| Compound | Method | Remark | Work of separation [J/m2] |
|---|---|---|---|
| cubic TbHg (100)/cubic CsPbF3 (110) stack | ML-r²SCAN+rVV10 | this method failed a lab check | 2.16 |
| cubic SrTiO3 (110)/orthorhombic BaSiO3 (001) stack | ML-r²SCAN+rVV10 | this method failed a lab check | 0.88 |
| cubic AlSb (110)/cubic Li2S (111) stack | ML-r²SCAN+rVV10 | this method failed a lab check | 0.20 |
| orthorhombic Cu3Sn (001)/cubic SrZrO3 (100) stack | ML-r²SCAN+rVV10 | this method failed a lab check | 1.00 |